These calculated values have been blurred a little, so none is exact

When a complex of a vanadium atom occupying a silicon lattice site and a chlorine atom occupying a carbon lattice site in 4H-silicon carbide is calculated with approximate HSE, the binding energy for (Cl_C–vanadium_Si)× formed from Cl_C• + vanadium_Si′ (positive means attraction) is 2.07 eV.